ML estimates for materials that may not exist

ML-r2SCAN+rVV10 run on amorphous Sb58Ge15Si6Te21 (remark: a learned potential made the glass) finished: tensile modulus = 31.6 GPa
ML-r2SCAN+rVV10 run on amorphous 92Al2O3–8Y2O3 (mol%) (remark: a learned potential made the glass) finished: tensile modulus = 153 GPa
ML-DFT (r2SCAN) run on amorphous Co37Ca48S15 (remark: a learned potential made the glass; the modulus is about 15% above a fully relaxed glass's) finished: tensile modulus = 39.5 GPa
ML-r2SCAN+rVV10 run on amorphous 78Lu2O3–19Ga2O3–3B2O3 (mol%) (remark: a learned potential made the glass) finished: tensile modulus = 116 GPa